Learned estimates of DFT results for known or invented materials (not first-principles results).

With ML-r²SCAN, we obtain for Li2Sr4(O2)5 [C2/m] a formation energy of -1.94 eV/atom.
Calculations on Al₂Ga₅Au₄ [P2/m] with ML-r²SCAN yield a formation energy of -0.18 eV/atom.
With ML-r²SCAN, we obtain for PaAg₂O₄ [P2/m] a formation energy of -1.93 eV/atom.
With ML-r²SCAN, we obtain for Cu₃Ti₂HfSb₄P₂ [P4/nmm] a formation energy of -0.45 eV/atom.